Surrogate-model predictions

Ge on Hf's site next to interstitial K in HfSiO4 (space group I41/amd) was studied in ML-estimated hybrid DFT (HSE06), where its pairing energy (energy released on pairing) for Ge_Hf^-2 + K_i^+1 ⇌ (Ge_Hf–K_i)^-1 equals 1.67 eV.
B on Hf's site next to Be on Hf's site in monoclinic HfO2 (space group P21/c) was studied in estimated hybrid DFT (HSE06) (remark: shallow levels aren't counted), where its (-3/-4) charge transition level above the VBM equals 5.62 eV.
Within estimated hybrid DFT (HSE06), a complex of an aluminum vacancy and lutetium incorporated on the aluminum sublattice in theta-aluminum oxide (remark: shallow levels aren't counted) is found to have a (-2/-3) charge transition level below the CBM of 4.17 eV.
Within ML-hybrid DFT (HSE06), a complex of chromium in an interstitial position and sulfur incorporated on the oxygen sublattice in α-tin monoxide is found to have a pairing energy (energy released on pairing) for E_F at the CBM of 0.11 eV.
A complex of chromium in an interstitial position and zirconium incorporated on the indium sublattice in c-indium(III) oxide was studied in surrogate hybrid DFT (HSE06), where its pairing energy (energy released on pairing) for E_F at midgap equals -0.78 eV.
A complex of chromium in an interstitial position and oxygen incorporated on the nitrogen sublattice in wurtzite gallium nitride was studied in surrogate hybrid DFT (HSE06), where its pairing energy (energy released on pairing) for O_N^+1 + Cr_i^0 ⇌ (O_N–Cr_i)^+1 equals 0.35 eV.
Within estimated hybrid DFT (HSE06), La on Sr's site next to N on O's site in tetragonal SrTiO3 (space group I4/mcm) is found to have a pairing energy (energy released on pairing) for La_Sr^+1 + N_O^+2 ⇌ (La_Sr–N_O)^+3 of -0.14 eV.
A complex of hydrogen in an interstitial position and chlorine incorporated on the phosphorus sublattice in ZB indium phosphide was studied in ML-predicted hybrid DFT (HSE06), where its pairing energy (energy released on pairing) for neutral defects equals 1.07 eV.
Within estimated hybrid DFT (HSE06), a complex of nitrogen incorporated on the oxygen sublattice and carbon incorporated on the oxygen sublattice in rutile tin dioxide (remark: shallow levels aren't counted) is found to have a (+5/+3) charge transition level below the CBM of 1.64 eV.
A complex of nickel in an interstitial position and a native calcium interstitial in alpha-calcium fluoride was studied in ML-estimated hybrid DFT (HSE06) (remark: shallow levels aren't counted), where its (+2/+1) charge transition level above the VBM equals 7.7 eV.
Within surrogate DFT (r2SCAN), As_i migration in wurtzite beryllium oxide (space group P63mc, no. 186) (q=+3) is found to have a migration barrier of 2.33 eV.
Within estimated hybrid DFT (HSE06), a complex of rhenium incorporated on the zinc sublattice and boron incorporated on the zinc sublattice in zinc-blende ZnSe (space group F-43m, no. 216) (remark: shallow levels aren't counted) is found to have a (+1/0) charge transition level above the VBM of 1.96 eV.